Surrogate-model predictions

The Ba-P pair (BaHf–PO) in monoclinic HfO2 [#14] was studied in ML-HSE06, where its association energy (positive if bound) for (Ba_Hf–P_O)^3+ from Ba_Hf^2- + P_O^5+ equals 4.19 eV. P on C's site next to a vacancy of C in 4H-SiC [P63mc] was studied in surrogate HSE06 (remark: shallow levels aren't counted), where its ε(1+/0) − Ev equals 2.06 eV. Within ML-estimated HSE06, C on Si's site next to Nb on Zr's site in ZrSiO4 [I41/amd] is found to have an association energy (positive if bound) for (C_Si–Nb_Zr)^2- from C_Si^2- + Nb_Zr^0 of 0.67 eV. B on Al's site next to Ta on Al's site in wurtzite AlN [P63mc] was studied in ML-HSE06 (remark: shallow levels aren't counted), where its ε(1-/2-) − Ev equals 5.45 eV. Interstitial Fe next to interstitial Ni in diamond cubic Si [Fd-3m] was studied in ML-predicted HSE06, where its association energy (positive if bound) for (Fe_i–Ni_i)^1+ from Fe_i^1+ + Ni_i^0 equals 0.18 eV. The C-N pair (C_N–N_i) in GaN was studied in estimated HSE06, where its association energy (positive if bound) for Fermi energy at mid-gap equals 1.38 eV. Ge on Hf's site next to Ti on Zr's site in HfZrO4 [Pc] (an ordered alloy) was studied in estimated HSE06 (remark: shallow levels aren't counted), where its ε(3-/4-) − Ev equals 5.42 eV. Within surrogate r2SCAN, interstitial Sn diffusion in ZnSe (net charge 0) is found to have a migration barrier of 0.67 eV.